## rhombohedral LiNb₂CN₅ (R-3m, #166)
ML-r²SCAN results
bulk modulus: 127 GPa

## P6/mmm AlB2(10-12) on Fm-3m CdF2(110)
ML-r²SCAN+rVV10 with HSE06 band edges results
remark: this method failed a lab check
electron Schottky barrier: 0.05 eV

## (0001)-oriented rhombohedral Fr₂GeF₆ surface (R-3m, #166), from the bulk band edges
ML-HSE06 results
E_vac − E_VBM: 8.64 eV

## amorphous La58Mg42 oxide
ML-r²SCAN with HSE06's shift results
remark: a learned potential made the glass; this method failed a lab check
predicted band gap energy by the Tauc method: 4.92 eV

## (132)-oriented monoclinic S₅H₈ON₂F₄ surface (C2/c, #15)
ML-r²SCAN+rVV10 results
E_vac − E_VBM: 6.07 eV

## monoclinic Tl₃CuIn₄Se₈ (P2₁, #4)
ML-r²SCAN+rVV10 results
bulk modulus: 29.8 GPa

## C12H19BO3 (P-1)
ML-r²SCAN+rVV10 results
effective mass of a hole (m*_h): 9.5 m₀

## interface of AlSb with In₀.₀₆₂₅Al₀.₂₅Ga₀.₆₈₇₅As₀.₁₈₇₅Sb₀.₈₁₂₅, strained to In₀.₂₅Ga₀.₇₅Sb (001)
ML-HSE06+SOC results
remark: this method failed a lab check
conduction band offset ΔE_c (positive if lower in AlSb): -0.59 eV

## tetragonal K₅Fe₃O₆ (I-42d, #122)
ML-HSE06 results
high-frequency dielectric constant: 3.20

## orthorhombic Ba₃Pd₄Si₄ (Immm, #71), neutral vacancy on the Ba sublattice (V(Ba)), Ba-rich
ML-r²SCAN results
formation enthalpy: 3.13 eV

## amorphous Nb0.7Sr0.3O2.05 on Ge
ML-r²SCAN with hybrid band edges results
remark: a learned potential made the glass; this method failed a lab check
conduction band offset (CBO, Nb₀.₇Sr₀.₃O₂.₀₅ relative to Ge): 1.61 eV

## amorphous Al67Sb14Ni10Ta9 oxide
ML-r²SCAN+rVV10 results
remark: a learned potential made the glass
modulus of elasticity: 145 GPa

## hexagonal TaNiGa (P6₃/mmc, #194)
ML-r²SCAN results
elastic shear modulus: 95 GPa

## cubic Cu₂CaO₄ (Fd-3m, #227)
ML-r²SCAN results
ΔE_f: -1.31 eV per atom

## (01-12)-oriented rhombohedral Li₃Au₄ surface (R-3, #148)
ML-r²SCAN results
surface energy σ: 0.81 J m-2

## HfN(001) with a Ce(111) overlayer
ML-r²SCAN+rVV10 results
remark: this method failed a lab check
work of separation W_sep: 2.48 J m-2

## orthorhombic ZnV₂O₆ (Pbcn, #60), substitutional Si on the vanadium site (Si(V))
ML-HSE06 results
remark: further charges may be stable
(+1/0) CTL above the VBM: 0.86 eV

## Ru3Ti on amorphous ZrO2 with 7 O/nm² between them
ML-r²SCAN results
remark: a learned potential made the glass
unrelaxed W_ad: 3.38 J m-2

## Mg3As2Se8 (P-3m1)
ML-HSE06 results
high-frequency dielectric constant: 6.31

## orthorhombic Tb₄Mg₉Ti₄Zn₃O₂₆ (Pba2, #32)
ML-HSE06 results
high-frequency dielectric constant: 3.84

## a-P₀.₆Ta₀.₄O₂.₅ gate dielectric on WS₂ monolayer
ML-r²SCAN with hybrid band edges results
remark: a learned potential made the glass; this method failed a lab check
conduction band offset (CBO, P₀.₆Ta₀.₄O₂.₅ relative to WS₂): 0.76 eV

## amorphous Nb₂O₅-TiO₂-PbO (molar ratio 55:26.4:18.6)
ML-r²SCAN+rVV10 results
remark: a learned potential made the glass
formation energy: -2.82 eV per atom

## amorphous ZrO₂-doped GeO₂ (15 mol% ZrO₂)
ML-r²SCAN results
remark: a learned potential made the glass
static dielectric constant: 7.26

## cubic Cs₂NaScBr₆ (Fm-3m, #225), Sc antisite on the Cs site (Sc(Cs))
ML-r²SCAN+rVV10 with HSE06 band edges results
remark: further charges may be stable
(0/-1) CTL above the VBM: 4.16 eV